Surrogate-model predictions

* Ta₂B(101) (CuAl2 type) with a CuPd(110) overlayer: ML-r2SCAN+rVV10 (remark: this method has passed no lab check, and failed one on pairs that react) work of separation 4.56 J/m²
* ZrB₁₂(110) on MgSc₂S₄(110): ML-r2SCAN+rVV10 (remark: this method failed a lab check: work of separation) work of separation 1.68 J/m²
* Ir₂P(111) on Pd₃P₂S₈(0001): ML-r2SCAN+rVV10 (remark: this method failed a lab check: work of separation) work of separation 0.88 J/m²
* Ta(100) on VNi₃(001): ML-r2SCAN+rVV10 work of separation 4.77 J/m²
* Pmmn Cu3Ge(001) on Pnma NaMgF3(010): ML-r2SCAN+rVV10 (remark: this method failed a lab check: work of separation) work of separation 0.46 J/m²
* Cmcm ScGe2(021) on Cmcm ZrSi2(021): ML-r2SCAN+rVV10 work of separation 2.92 J/m²
* P63/mmc Ru(10-11) on P21/m HfSe3(10-1): ML-r2SCAN+rVV10 (remark: this method failed a lab check: work of separation) work of separation 2.43 J/m²
* As₂Te₃(001) on RbLuSe₂(0001): ML-r2SCAN+rVV10 work of separation 0.38 J/m²
* Al(111) on MgAl₂O₄(111): ML-r2SCAN+rVV10 (remark: this method failed a lab check: work of separation) work of separation 2.34 J/m²
* HfGe₂(010) on Bi₂Ti₄O₁₁(100): ML-r2SCAN+rVV10 (remark: this method failed a lab check: work of separation) work of separation 0.89 J/m²
* Pd₄S(001) on TaON(100): ML-r2SCAN+rVV10 (remark: this method failed a lab check: work of separation) work of separation 1.55 J/m²
* La₄Ti₃O₁₂(0001) on BeSiN₂(100): ML-r2SCAN+rVV10 work of separation 2.8 J/m²
* AlB₂(101̄1) on PdCoO₂(011̄2): ML-r2SCAN+rVV10 work of separation 2.33 J/m²
* KH(110) on Bi₂O₂Te(112): ML-r2SCAN+rVV10 work of separation 0.78 J/m²
* ThCu₂P₂(0001) on Cs₂S₃(110): ML-r2SCAN+rVV10 work of separation 0.5 J/m²
* MoB₂(011̄2) on cubic TaN(100): ML-r2SCAN+rVV10 work of separation 3.58 J/m²